Machine-learning estimates.

Er3AuSnS7 (P63, #173), substitutional vanadium on the Sn site by ML-HSE06 (remark: further charges may be stable; 4f levels left out) -> (0/−) level relative to the valence band maximum 0.84 eV
ZnGa4As4S (R3m), Fe on Zn's site by ML-HSE06 (remark: further charges may be stable) -> (0/−) level relative to the valence band maximum 1.17 eV
Cu4CoGe2S7 (P2, #3), substitutional N on the S site by ML-r2SCAN+rVV10 with HSE06 band edges (remark: further charges may be stable) -> (0/−) level relative to the valence band maximum 0.16 eV
MgAs2 (I4122, #98), substitutional Ge on the As site by ML-r2SCAN with HSE06 band edges (remark: further charges may be stable) -> (0/−) level relative to the valence band maximum 0.58 eV
CaAgSF (P4/nmm, #129), S-on-F antisite by ML-HSE06 (remark: further charges may be stable) -> (0/−) level relative to the valence band maximum 0.47 eV
TlAlO3 (R32, #155), substitutional Cr on the Tl site by ML-r2SCAN with HSE06 band edges (remark: further charges may be stable) -> (0/−) level relative to the valence band maximum 2.67 eV
Cu2MgSnTe4 (I-42m, #121), substitutional N on the Te site by ML-DD-RSH-CAM (remark: further charges may be stable) -> (0/−) level relative to the valence band maximum 0.08 eV
GaAlAs2 (R3m), interstitial As by ML-r2SCAN+rVV10 with HSE06 band edges (remark: further charges may be stable) -> (0/−) level relative to the valence band maximum 0.95 eV
AgAlSe2 (I-42d, #122), Ag-on-Al antisite by ML-HSE06 (remark: further charges may be stable) -> (0/−) level relative to the valence band maximum 0.62 eV
HgAt3 (C2, #5), Hg vacancy by ML-r2SCAN with HSE06 band edges (remark: further charges may be stable) -> (0/−) level relative to the valence band maximum 0.48 eV
Sr2InTaO6 (Fm-3m, #225), In-on-Ta antisite by ML-r2SCAN with HSE06 band edges (remark: further charges may be stable) -> (0/−) level relative to the valence band maximum 0.98 eV
CuCdGaS3 (Cm), N on S's site by ML-DD-RSH-CAM (remark: further charges may be stable) -> (0/−) level relative to the valence band maximum 0.99 eV